Predictions of a model fitted to DFT for materials that may not exist (not first-principles results).

SrGa₂P₂ (P6₃/mmc, no. 194) was studied in ML-DFT (r2SCAN), where its G equals 50 GPa.
Within ML-r2SCAN+rVV10 with HSE06 band edges, monolayer PdSe2 on CuZn(110) (remark: this method failed a lab check) is found to have a Schottky barrier to the conduction band of 0.94 eV.